Machine-learning estimates for known or invented materials.

1. tetragonal Al2AsP (P-4m2, no. 115): ML-HSEsol estimated fundamental gap including spin–orbit effects 1.90 eV
2. hexagonal ScRhCr (P-6m2, no. 187): ML-DFT-r2SCAN minimum Drude plasma frequency over polarization directions 2.38 eV
3. Cs3CrF7 (Pbam): ML-DFT-r2SCAN A^U 0.60
4. Ti3Zn6CoAu2 (P-421m): ML-DFT-r2SCAN mean imaginary part of the interband dielectric function from 800 to 2500 nm 38.3
5. orthorhombic VCoCu (Cmcm, no. 63): ML-DFT-r2SCAN stiffness coefficient c33 309 GPa
6. cubic Be3Fe10Co2Pt3Rh18 (Fm-3m, no. 225): ML-DFT-r2SCAN Fermi-level spin polarization magnitude 49.3 %
7. hexagonal Ti6SiBi2 (P-62m, no. 189): ML-DFT-r2SCAN net spin moment 0.001 μB per atom
8. triclinic RbLaNi2O4 (P1, no. 1): ML-DFT-r2SCAN energy separation to the next valence band of the same spin 0.187 eV
9. cubic K2PdCl6 (Fm-3m, no. 225): ML-r2SCAN+rVV10 estimated direct band gap deformation potential ∂Eg,dir/∂ln V 1.81 eV
10. Pm-3m ZrIr3(110) on P21/m Nb2Se3(10-1): ML-r2SCAN+rVV10 contact potential across the interface -0.13 eV
11. FeYAlSnO6 (P1): ML-r2SCAN+U energy separation to the next valence band of the same spin 0.844 eV
12. monoclinic AgFeSi2Te6 (C2/c, no. 15): ML-r2SCAN+U stiffness coefficient c66 14.9 GPa
13. tetragonal Mg4NiAu (P4/mcc, no. 124): ML-DFT-r2SCAN bulk-to-shear modulus ratio 2.46
14. KTl2Fe3B6O15 (Aem2): ML-r2SCAN shifted to the HSE06 gap estimated absorption edge offset above Eg 0.085 eV
15. Pd2NiAl6 (C2/m): ML-DFT-r2SCAN Im ε_inter at ħω = 1.25 eV 29.1
16. monoclinic Sc3NbO8 (Pc, no. 7): ML-r2SCAN+rVV10 cohesive energy per atom 6.88 eV atom⁻¹